Machine-learning estimates, not calculations

estimated r²SCAN+rVV10 gives Ca₂SnO₄(010) with a GaAs(110) overlayer a work of separation W_sep of 1.55 J/m². estimated r²SCAN+rVV10 predicts that CaZn₂As₂(0001) with a TmIn₃(111) overlayer (remark: this method failed a lab check: work of separation) has a work of separation W_sep of 1.14 J/m². estimated r²SCAN+rVV10 predicts that NiSi(011) with a Rh(100) overlayer has a work of separation W_sep of 4.58 J/m². estimated r²SCAN+rVV10 predicts that P21/m NbSe3(10-1) on P21/m TaS3(10-1) has a work of separation W_sep of 0.31 J/m².